Sc₃AlTe₆ (Cmc2₁, #36) / ML-r2SCAN+rVV10 / hole mass 0.5 m_e
K₂Na₄AgPdRu₂F₁₆ (P1̄, #2) / ML-r2SCAN / hole mass 21 m_e
In₈H₁₆Cl₄O₅ (P2₁, #4) / ML-r2SCAN+rVV10 / hole mass 1.8 m_e
C₁₇H₁₇FBr₂O₃ (P1̄, #2) / ML-r2SCAN+rVV10 / hole mass 11 m_e
Sr₃Ce₂TiN₆ (C2/m, #12) / ML-r2SCAN / hole mass 1.0 m_e
Tl5PaO5 (C2/m) / ML-r2SCAN+rVV10 / hole mass 1.2 m_e
SnBr2 (Pnma) / ML-r2SCAN+rVV10 / hole mass 1.4 m_e
Ba4Zr2TiP4O21 (P-6m2) / ML-r2SCAN / hole mass 5 m_e
CsAgH₂I₄ (I222, #23) / ML-r2SCAN+rVV10 / hole mass 1.7 m_e
LiPbBiF₈ (I4̄, #82) / ML-r2SCAN / hole mass 2.9 m_e
C₁₃H₁₃N₃OMo (P2₁, #4) / ML-r2SCAN+rVV10 / hole mass 11 m_e
Mg₃WN₄ (Pmn2₁, #31) / ML-r2SCAN, averaged at 300 K, over all directions / mean hole mass 2.3 mₑ
Sr2CrTeO6 (P-1) / ML-r2SCAN+U / hole mass 4 m_e
Cs₂HfO₂F₄ (C2/m, #12) / ML-r2SCAN / hole mass 17 m_e
K7V7Mo2As7O38 (C2/m) / ML-r2SCAN+U / hole mass 12 m_e
SrAcAgS₃ (Cmcm, #63) / ML-r2SCAN+rVV10 / hole mass 1.5 m_e
LuAgSe₂ (P3̄m1, #164) / ML-r2SCAN+rVV10 / hole mass 0.5 m_e
Ba₃B₂Te₆ (P3m1, #156) / ML-r2SCAN+rVV10 / hole mass 0.7 m_e
SiOF₂ (P2₁, #4) / ML-r2SCAN+rVV10 / hole mass 13 m_e
Pb₁₅NiS₄₈ (P1, #1) / ML-r2SCAN+rVV10 / hole mass 2.4 m_e
CsKGd₂S₄ (P6̄m2, #187) / ML-r2SCAN+rVV10 / hole mass 1.5 m_e
YAg₃Sc₂Te₆ (C2/m, #12) / ML-r2SCAN+rVV10 / hole mass 0.28 m_e
Mg₂NbN₃ (Cmcm, #63) / ML-r2SCAN / hole mass 0.7 m_e
TmSc₂Fe₆Cu₃O₁₈ (P1̄, #2) / ML-r2SCAN+U / hole mass 2.9 m_e